Approximate values: calculated results with some random noise added.

Approximate DFT-HSE06 predicts the metastable (+2/+1) charge transition level below the CBM for C on N's site next to Sc on Ga's site in wurtzite GaN (P63mc) to be about 2.59 eV.
Result for a Cu–C defect pair (Cu_i–C_O) in monoclinic HfO2 (remark: a level of C_O–Cu_i may be missing), approximate DFT-r2SCAN level, (0/-1) charge transition level above the VBM: about 1.93 eV.
For reference, the approximate DFT-HSE06 complex binding energy for neutral pair from neutral constituents (> 0 is attractive) for a Cu–Zn defect pair (Cu_i–Zn_Al) in alpha-Al2O3 (R-3c) (remark: Zn_Al–Cu_i can rearrange into a lower defect) is 7.72 eV.
Density functional theory with approximate DFT-HSE06 puts the complex binding energy for neutral pair from neutral constituents (> 0 is attractive) for a H–vacancy defect pair (H_i–Vac_Zn) in sphalerite (ZnS) at 4.0 eV.
System: a vacancy–Ge defect pair (Vac_O–Ge_Al) in α-Al2O3 (R-3c) (remark: Ge_Al–v_O can rearrange into a lower defect); functional: approximate DFT-HSE06; (-1/-2) charge transition level above the VBM: about 6.75 eV.
[approximate r2SCAN+rVV10 with HSE06 band edges] The ΦBn for I4/mcm Co2B(101) on Fd-3m Ge(100) (remark: this method failed a lab check: a barrier's change between two metals on one substrate) is 0.50 eV.
Approximate DFT-HSE06 complex binding energy for EF at the VBM (> 0 is attractive) for Al on Ga's site next to Cd on Ga's site in wurtzite GaN (P63mc): 0.0 eV.
Approximate DFT-r2SCAN diffusional activation energy for the Zn–vacancy pair moving on the Rh sublattice in fcc Rh: about 3.42 eV.
Note that the approximate DFT-HSE06 migration energy barrier Em parallel to the (1 0 0) plane for Al_i diffusion in monoclinic HfO2 (q=+3) is about 2.55 eV.
Checked the approximate r2SCAN+rVV10 with HSE06 band edges barrier height for holes going from GeSe to MoSi2N4 for a MoSi2N4/GeSe heterobilayer (remark: this method failed a lab check: barrier for holes) and got about 0.39 eV.
Checked the approximate DFT-r2SCAN substitutional impurity energy on the aluminum site in the bulk region of Al0.25Ga0.75N, referenced to the principal interface site for the Ge-on-Al or Ge-on-Ga substitutional defect at the interface of Al0.25Ga0.75N on (0001) GaN (2.85×10¹⁴ per cm²) and got 0.0 eV.
Our approximate r2SCAN+rVV10 with HSE06 band edges estimate of the ΦBn for Ag(111)/MgGa2O4(001) is about 1.3 eV.
Turning to a WSeTe/WTeSe heterobilayer (remark: this method failed a lab check: barrier for holes), the approximate r2SCAN+rVV10 with HSE06 band edges barrier height for holes going from WTeSe to WSeTe amounts to -1.34 eV.
For substitutional Ga on Ge site 3 of plane 5, with 1 Ge and 3 Si nearest neighbors, in sample 13 of an amorphous Ti0.50(Si,Ge)0.50 contact to Si0.5Ge0.5, we find the approximate r2SCAN (VASP, relaxed, k points: 4) change in n-type Schottky barrier height to be 0.7 eV.
For N on O's site next to a vacancy of Zn in wurtzite ZnO (P63mc) (remark: N_O–v_Zn(+3) can rearrange into a lower defect; N_O–v_Zn can rearrange into a lower defect), the metastable (+3/+2) charge transition level below the CBM at the approximate DFT-HSE06 level of theory is 1.1 eV.
For a substitutional C impurity (Ge or Si site) at the Ge-on-Si(001) interface (1.69×10¹⁴ per cm²), approximate DFT-HSE06 gives the E_seg (from bulk Ge) as -0.35 eV.
When a vacancy–S defect pair (Vac_Si–S_O) in alpha-quartz SiO2 is treated with approximate DFT-HSE06, the (+2/0) charge transition level below the CBM is 3.9 eV.
